Provenance: each value below was estimated by a machine-learned model emulating the named method, and none was calculated or measured. Some random noise has been added.

Next is Cu(111) deposited over 1.3e15 atoms/cm² of C on Ta$_3$N$_5$(011) (remark: not checked against measurements), where ML-DFT (r2SCAN) puts the interfacial work of separation (both surfaces relaxed, impurity retained by the one that binds it more strongly) at 0.7 J m-2.
ML-DFT (r2SCAN) | NiAl(110) on Ti$_5$Si$_3$(10-10) with 13.2 atoms/nm² of S trapped beneath the film (remark: not checked against measurements) | work of adhesion (energy per area to part the interface into relaxed surfaces, leaving the impurity where the energy is lower) | about 2.0 J m-2
For TiAl(101) deposited over Mg at 10.0 atoms per nm² on Hf-terminated SrHfO$_3$(010) (remark: not checked against measurements), the relaxed interfacial work of separation expected from ML-DFT (r2SCAN) is 0.61 J m-2.
In the case of K(110) bonded to rock salt-structured TaN(110) with an amount of C equivalent to 2.00 ML in between (remark: not checked against measurements), the work of adhesion (energy per area to part the interface into relaxed surfaces, leaving the impurity where the energy is lower) from ML-DFT (r2SCAN) is 1.52 J m-2.
Note that the ML-DFT (r2SCAN) relaxed separation work (lower of the values for leaving the impurity on the film or on the substrate) for an overlayer of NiAl(110) on BeAl$_2$O$_4$(100) with Cl at 4.1 atoms per nm² at the buried interface (remark: not checked against measurements) is 0.3 J m-2.
When the Ag(111)/tetragonal zirconia-structured ZrO$_2$(001) interface after the addition of F at a coverage of 3/4 ML (remark: this method failed a lab check: a work of adhesion's change between two substrates) is treated with ML-r2SCAN+rVV10, the impurity-modified work of separation is about 1.3 J m-2.
When a film of Cu(111) on baddeleyite-structured HfO$_2$(111) with O at an areal density of 14.4 nm^-2 at the interface (remark: not checked against measurements) is treated with ML-DFT (r2SCAN), the separation energy per unit area (after relaxation, impurity kept on the side that minimizes the energy) is about 0.0 J m-2.
